The numbers that follow are not calculations or measurements: all are machine-learned estimates of what the specified method would give. Some random noise has been added.

As for Au(001) in contact with ReB2(10-10) (rhenium diboride structure) across an interface containing 1.1e15 S atoms per square centimetre (remark: this method has passed no lab check, and failed one on pairs that react), the relaxed separation work (lower of the values for leaving the impurity on the film or on the substrate) with ML-estimated r2SCAN+rVV10 comes out at 0.77 J/m2.
For a single B interstitial held at a dopant-vacancy complex of composition S4V in germanium, the interstitial trapping energy (energy before capture minus energy after, neutral charge states throughout) expected from ML-estimated HSE06 is 3.4 eV.
In ML-estimated r2SCAN, the interface segregation energy (lowest-energy interface site minus semiconductor bulk site) associated with interstitial Ni at the Ge(111) face beneath a layer of Zr (remark: an idealized interface) is -2.0 eV.
The ML-estimated r2SCAN value of the interfacial dopant segregation energy for C on the Si sublattice at an interface site in the CuAl/Si(001) stack (remark: an idealized interface) is -0.4 eV.
The entry for Sc at an interstitial site at the Ni2Si/Ge(001) interface (remark: an idealized interface) records the ML-estimated r2SCAN bulk-to-interface segregation energy as -2.69 eV.
